Approximate values from a learned model for materials that may not exist (not first-principles results).

amorphous B52Si31Fe17 oxide
functional: ML-r²SCAN
remark: a learned potential made the glass
static relative permittivity εr: 4.46